monolayer WSSe (Se side down) on Td-WTe2 by ML-r²SCAN+rVV10 with HSE06 band edges (remark: this method failed a lab check) → electron barrier 1.26 eV
monolayer α-In2Se3 (tetrahedral In down) on TaN(100) by ML-r²SCAN+rVV10 with HSE06 band edges (remark: this method failed a lab check) → electron barrier 0.15 eV
monolayer ZrS2 on ZrSiTe by ML-r²SCAN+rVV10 with HSE06 band edges (remark: this method failed a lab check) → electron barrier 0.29 eV
ML HfSe<sub>2</sub>/Ir (100) by ML-r²SCAN+rVV10 with HSE06 band edges (remark: this method failed a lab check) → electron barrier 0.46 eV
monolayer α-In2Se3 (tetrahedral In down) on Ag(111) by ML-r²SCAN+rVV10 with HSE06 band edges (remark: this method failed a lab check) → electron barrier 0.17 eV
ML TiS<sub>3</sub>/Ta<sub>2</sub>Se by ML-r²SCAN+rVV10 with HSE06 band edges (remark: this method failed a lab check) → electron barrier 0.23 eV
ML BiOBr/Bi (01-12) by ML-r²SCAN+rVV10 with HSE06 band edges (remark: this method failed a lab check) → electron barrier -0.34 eV
ML WSi<sub>2</sub>N<sub>4</sub>/Nb (110) by ML-r²SCAN+rVV10 with HSE06 band edges (remark: this method failed a lab check) → electron barrier 0.53 eV